Compound  Theory  Remark  Work of separation [J/m²]
Co (0001) on a Ti-terminated orthorhombic perovskite-structured CaTiO3 (010) substrate  ML-r2SCAN+rVV10  this method failed a lab check  1.55
Nb (110) on a Ti-terminated 312 MAX-structured Ti3SiC2 (0001) substrate  ML-r2SCAN+rVV10  this method failed a lab check  4.49